Calculated results with some random noise added

According to approximate HSE06, the 1NN complex of one In atom in place of a host Hf atom with one Al atom in place of a host Hf atom in monoclinic HfO2 (remark: the host may rearrange around Al_Hf–In_Hf(0)) has a E_B (neutral) of 1.74 eV.

At the approximate HSE06 level, a complex of a F atom occupying a N site and substitutional S on the N sublattice in wurtzite GaN (P63mc) shows an energy released by the reaction F_N(0) + S_N(+1) → F_N–S_N(+1) of 0.91 eV.

According to approximate HSE06, substitutional C on the N site immediately neighbouring a single B vacancy in BN (F-43m) (remark: C_N–v_B(-3) may not be converged; C_N–v_B can rearrange into a lower defect) has an energy gain upon C_N(-1) + v_B(-2) → C_N–v_B(-3) of -0.77 eV.

According to approximate HSE06, a single In atom replacing Si next to Au on the Si sublattice in silicon has a binding energy with pair and constituents neutral of 1.77 eV.

At the approximate HSE06 level, In on the Zn sublattice immediately neighbouring the Li_Zn substitutional defect in zinc-blende ZnSe shows a binding energy (positive if they attract) (In_Zn(+1) + Li_Zn(-1) → In_Zn–Li_Zn(0)) of 0.41 eV.

At the approximate HSE06 level, N at a S site beside substitutional C on the S sublattice in 2H-WS2 (P63/mmc) shows a binding energy, neutral complex from neutral partners of 0.36 eV.

According to approximate HSE06, B on Ge's site next to B on Si's site in SiGe, ordered as zinc blende (the real alloy is random) (remark: B_Si(-1) can rearrange into a lower defect) has a binding energy of the -2 complex of -0.64 eV.

At the approximate HSE06 level, the first-neighbour pair formed by the Mg_Si substitutional defect and one C atom in place of a host Si atom in β-Si3N4 shows a binding energy associated with C_Si(0) + Mg_Si(-2) → C_Si–Mg_Si(-2) of -0.07 eV.

At the approximate HSE06 level, substitutional F on the O site with one H atom in an interstitial position as its nearest neighbour in HfZrO4 (Pc) (an ordered alloy) shows a binding energy (positive if they attract) (F_O(+1) + H_i(+1) → F_O–H_i(+2)) of 0.1 eV.

At the approximate HSE06 level, the As-on-C substitution in the first coordination shell of the As-on-C substitution in C (Fd-3m) (remark: As_C–As_C(0) has rearranged away from the named sites; the host may rearrange around As_C–As_C(0); As_C–As_C(0) may not be converged) shows a binding energy in the neutral charge state of 0.84 eV.

According to approximate HSE06, Mg on Al's site next to Y on Al's site in alpha-Al2O3 (R-3c) has a binding energy when E_F lies at the valence band's top of 0.51 eV.

At the approximate HSE06 level, substitutional As on the Ge sublattice next to a V_Ge vacancy in diamond-cubic Ge (Fd-3m) shows a fixed-charge binding energy for As_Ge(+1) + v_Ge(-2) → As_Ge–v_Ge(-1) of 0.36 eV.

According to approximate HSE06, the nearest-neighbour configuration of the Li interstitial and the S_O substitutional defect in wurtzite ZnO has a binding energy (positive if they attract) (between neutral defects) of 0.53 eV.

According to approximate HSE06, a complex of Al on the Sc site and Al in place of one Sc atom in bixbyite Sc2O3 has a complex binding energy, Al_Sc(0) + Al_Sc(+1) → Al_Sc–Al_Sc(+1) of -0.32 eV.

At the approximate HSE06 level, the Ge_Si-O_i pair in α-quartz SiO2 (P3221) shows a binding energy (positive if they attract) (between neutral defects) of -0.29 eV.

At the approximate HSE06 level, the Li_Ga-N_O pair in β-Ga2O3 shows a pair binding energy at total charge +2 of 3.72 eV.

At the approximate HSE06 level, the Ta_Zr-V_O complex in monoclinic ZrO2 shows a binding energy associated with Ta_Zr(+1) + v_O(0) → Ta_Zr–v_O(+1) of 0.66 eV.

At the approximate HSE06 level, a single Sn atom replacing Ga next to In occupying one Ga site in zinc-blende GaAs shows a binding energy (positive if they attract) (between neutral defects) of -0.27 eV.

According to approximate HSE06, Zr substituting for Y adjacent to the Y monovacancy in cubic Y2O3 has a fixed-charge binding energy for Zr_Y(+1) + v_Y(-3) → Zr_Y–v_Y(-2) of 1.11 eV.

According to approximate HSE06, substitutional Cl on the C site with substitutional As on the Si site as its nearest neighbour in 4H-SiC has a complex binding energy with E_F at mid-gap of -0.14 eV.

According to approximate HSE06, silver in place of one zinc atom paired with chlorine at a sulfur site in zinc-blende ZnS has a binding energy (attraction positive) for Ag_Zn(-1) + Cl_S(+1) → Ag_Zn–Cl_S(0) of 0.58 eV.

According to approximate HSE06, the As_B-Be_B complex in cubic BAs (F-43m) has a Fermi-level-dependent binding energy at the valence band's top of 1.03 eV.

According to approximate HSE06, the nearest-neighbour configuration of an empty O lattice site and the Sr monovacancy in tetragonal SrTiO3 (remark: sensitive to the host's soft mode; the perfect host can distort, which the reference lacks) has a binding energy when E_F lies at the conduction band's bottom of -0.05 eV.

According to approximate HSE06, a complex of one Al atom in place of a host Zn atom and a single H interstitial at nearest-neighbour separation in zinc-blende ZnTe has an association energy for Al_Zn(+1) + H_i(+1) → Al_Zn–H_i(+2) of -0.28 eV.